Machine-learning estimates for known or invented materials (not simulated directly)

ML-r2SCAN predicts that RhNi2Ta(013) in Amm2, No. 38 has a surface energy γ of 2.64 J/m2.
ML-r²SCAN+rVV10 predicts that Ni2Y5Sb(102) in I4/mcm, No. 140 has a surface energy γ of 1.18 J/m2.
ML-r2SCAN predicts that InFe2La2(103) in Immm, No. 71 has a surface energy γ of 0.89 J/m2.
ML-r2SCAN gives Co6Fe(11-20) in R-3, No. 148 a surface energy γ of 2.66 J/m2.
ML-r2SCAN predicts that the (311) surface of DyTi2Pt25 in Fd-3m has a surface energy γ of 1.91 J/m2.
ML-r²SCAN+rVV10 gives WKF7(11-20) in R3, No. 146 a surface energy γ of 0.16 J/m2.
ML-r2SCAN gives Mg3Co2Y(10-11) in P6/mmm, No. 191 a surface energy γ of 1.17 J/m2.
ML-r2SCAN predicts that Sc3Lu3Gd10O24(0001) in R-3, No. 148 has a surface energy γ of 1.29 J/m2.